ML-DD-r²SCANH with spin-orbit coupling gives PtAgAsSe3 (P4/nmm) an estimated band gap of 0.33 eV. ML-HSE06 hybrid DFT predicts that GdTlOSe (P4/nmm) has an estimated band gap of 1.46 eV. ML-HSE06 hybrid DFT gives Ti16GdNaGe14O48 (P1) an estimated band gap of 1.90 eV. ML-HSE06 hybrid DFT predicts that YGdS3 (P-31m) has an estimated band gap of 3.04 eV. ML-HSE06 hybrid DFT predicts that C8H8N2S2 (P21/c) has an estimated band gap of 3.81 eV. ML-HSE06 hybrid DFT predicts that CuInCeRb5Br11 (P-1) has an estimated band gap of 1.39 eV. ML-HSE06 hybrid DFT gives FeZnON (Pca21) an estimated band gap of 2.77 eV. ML-HSE06 hybrid DFT predicts that TiZr3Na12Cs4O16 (P-1) has an estimated band gap of 4.45 eV.